# Approximate values from a learned model for real and hypothetical materials (not simulated directly)

Ti2Si2NiRh [C2] | ML-DFT-r2SCAN | net spin moment: 0.001 μB/atom